Rough figures, taken from calculations and perturbed at random

Compound & Symmetry & Case & Theory & Remark & Transition level below conduction band (-4/-5) [eV] \\
\hline
HfO$_2$ & Pca2$_1$, orthorhombic & Ti-on-Hf substitution adjacent to a Hf monovacancy & approximate DFT-HSE06 & Ti_Hf–v_Hf(-4) may not be converged; Ti_Hf–v_Hf(-5) may not be converged; Ti_Hf–v_Hf can rearrange into a lower defect & 1.87 \\